Rough figures, taken from calculations and perturbed at random.

The predicted valence band discontinuity ΔE$_{v}$ (positive if higher in In$_{0.1875}$Al$_{0.8125}$As$_{0.0625}$Sb$_{0.9375}$) for an In$_{0.1875}$Al$_{0.8125}$As$_{0.0625}$Sb$_{0.9375}$/GaSb heterostructure (substrate: GaSb(001)), using approximate HSE06 + spin-orbit coupling, is -0.37 eV.
What does approximate r²SCAN give for the interface segregation energy with respect to a bulk-like site in Al$_{0.5}$Ga$_{0.5}$As of Cl_i at the Al$_{0.5}$Ga$_{0.5}$As/GaAs(001) heterointerface (1.56×10¹⁴ per cm²)? about 0.01 eV.
For the F$_{\mathrm{O}}$-N$_{\mathrm{O}}$ associate in sinoite (disilicon dinitride oxide) (remark: the host may rearrange around F_O(0)), the binding energy E$_{b}$ (energy cost of separating the pair) for neutral defects expected from approximate HSE06 is 2.76 eV.
Next is Ta with Re in solid solution (700 K), where approximate r²SCAN puts the ΔG$_{seg}$ at grain boundaries at -0.1 eV.
Approximate HSE06 binding energy E$_{b}$ (energy cost of separating the pair) for n-type limit, E$_{F}$ = E$_{c}$ for the Be$_{\mathrm{Al}}$-S$_{\mathrm{N}}$ associate in wurtzite aluminium nitride: 0.85 eV.
The short answer is that the approximate r2SCAN+rVV10 with HSE06 band edges Φ$_{Bp}$ for Im$\bar{3}$m Cr(100) on top of P3$_{1}$21 Te(10$\bar{1}$0) (remark: this method failed a lab check: a barrier's change between two metals on one substrate) is -0.38 eV.
